{"formula": "Mn3H12RuRh2O18", "sg": "P21", "xc": "ML-r2SCAN+U shifted to the HSE06 gap", "refractive index for 589 nm light polarised parallel to the c-axis": 2.33}
{"formula": "a-Ge₃₃Te₂₁Se₄₆ (at.%)", "xc": "ML-r2SCAN+rVV10", "remark": "a learned potential made the glass", "avg. bond length [Å]": 2.465}
{"formula": "Ca₂GaInSe₅", "sg": "No. 36", "xc": "ML-r2SCAN with spin–orbit coupling", "conduction-electron spin splitting [meV]": 0.1}
{"formula": "interface of GaAs₁₋ₓSbₓ (x = 0.125) with Zn₀.₄₃₇₅Cd₀.₄₃₇₅Mg₀.₁₂₅Se, (001) orientation, at the in-plane lattice constant of Zn₀.₆₂₅Cd₀.₃₇₅Se", "xc": "ML-HSE06 with spin–orbit coupling", "estimated bandgap of GaAs₀.₈₇₅Sb₀.₁₂₅ [eV]": 0.78}
{"formula": "ZnCl₂", "sg": "No. 72", "xc": "ML-r2SCAN+rVV10", "single-crystal elastic constant C33 [GPa]": 44}
{"formula": "Li₂SrV₂O₇", "sg": "No. 139", "xc": "ML-HSE06", "electronic polarizability α_e [Å³ per formula unit]": 16.7}
{"formula": "Ca2LaGeO6", "sg": "P21/c", "xc": "ML-r²SCAN", "single-crystal elastic constant C33 [GPa]": 192}
{"formula": "CaMgGe", "sg": "No. 62", "case": "Mg-site Al, in the growth that favours it most", "xc": "ML-r2SCAN with HSE06 band edges", "remark": "further charges may be stable", "E_form at the VBM (q = +1) [eV]": 0.15}
{"formula": "CrNi₁₂Si₃", "sg": "No. 123", "xc": "ML-r²SCAN", "cohesive energy [eV/atom]": 4.88}
{"formula": "Ca₂MgHgSe₄", "sg": "No. 62", "xc": "ML-r2SCAN shifted to the HSE06 gap", "double refraction for 589 nm light": 0.117}
{"formula": "Sc₆CBi₂N", "sg": "No. 121", "xc": "ML-r2SCAN+rVV10", "absorptive part ε_2 of the complex permittivity for 633 nm light": 7.6}
{"formula": "Rb3Ga2As2", "sg": "Immm", "xc": "ML-r²SCAN", "cohesive energy [eV/atom]": 2.47}
{"formula": "TaRhCuSi₂", "sg": "No. 119", "xc": "ML-r²SCAN", "mean atomic volume [Å3/atom]": 13.8}
{"formula": "NiSbO₄", "sg": "No. 59", "xc": "ML-r2SCAN+U", "F_vib including zero-point energy at 200 K [meV atom⁻¹]": 66.0}
{"formula": "Hf₄GeSiC₂", "sg": "No. 187", "xc": "ML-r²SCAN", "formation energy E_f calculated with spin–orbit coupling (SOC) [eV/atom]": -0.85}
{"formula": "Ag3PoS3Cl", "sg": "R3m", "xc": "ML-r2SCAN+rVV10", "electron effective mass in the ab plane [m₀]": 0.40}
{"formula": "Li₄La₅SnGe₆", "sg": "No. 12", "xc": "ML-r²SCAN", "single-crystal elastic constant C13 [GPa]": 29}
{"formula": "RbZn₂(BO₃)Cl₂", "sg": "No. 155", "xc": "ML-r²SCAN", "ZPE [meV atom⁻¹]": 65.8}
{"formula": "In3Ni6Ga2", "sg": "Im-3m", "xc": "ML-r²SCAN", "fractional change in magnetic moment per fractional change in volume": 3.97}
{"formula": "Rb₂Mn₃Se₄", "sg": "No. 72", "xc": "ML-r2SCAN+rVV10 shifted to the HSE06 gap", "refractive index n (λ = 589 nm)": 2.29}
{"formula": "Pm-3m Ti3AlN(100) on I4/mmm NbPd3(112), fit 2", "xc": "ML-r2SCAN+rVV10", "contact potential difference [eV]": -0.85}
{"formula": "Cs₂CrP₃S₁₀", "sg": "No. 14", "xc": "ML-r2SCAN+U shifted to the HSE06 gap", "direct absorption onset at α = 10 μm⁻¹ [eV]": 3.62}
{"formula": "In12AlSn3", "sg": "P4/mmm", "xc": "ML-r²SCAN", "real permittivity ε′ at 633 nm": -41.5}
{"formula": "RbMg₄SnAs₂P₃", "sg": "No. 2", "xc": "ML-r2SCAN with spin–orbit coupling", "conduction-electron spin splitting [meV]": 0.0}
{"formula": "C₃₂H₂₀Co₂N₂O₈", "sg": "No. 12", "xc": "ML-r2SCAN+rVV10", "ρ [g cm⁻³]": 1.76}
{"formula": "LaTaTeSe₃", "sg": "No. 225", "xc": "ML-r2SCAN+rVV10", "abs. cross section per particle volume (small sphere in water, 700–1350 nm) [μm²/μm³]": 3.86}
{"formula": "BaMg₃BeS₂O₃", "sg": "No. 63", "xc": "ML-r2SCAN+rVV10 shifted to the HSE06 gap", "refractive index for 589 nm light polarised parallel to the c-axis": 2.02}
{"formula": "ZnInAlSSe₃", "sg": "No. 1", "xc": "ML-r2SCAN+rVV10", "single-crystal elastic constant C12 [GPa]": 30}
{"formula": "MnON₂", "sg": "No. 44", "xc": "ML-r²SCAN", "maximum on-site magnetic moment [Bohr magnetons]": 3.65}
{"formula": "Li₅SF₂", "sg": "No. 8", "xc": "ML-r²SCAN", "longitudinal sound velocity v_L [km/s]": 6.33}
{"formula": "GdSb2", "sg": "I41/amd", "xc": "ML-r²SCAN", "mean atomic volume [Å3/atom]": 28.2}
{"formula": "C5H9Cl3As2", "sg": "P21/m", "xc": "ML-r2SCAN+rVV10", "m*_DOS,h [m₀]": 6.9}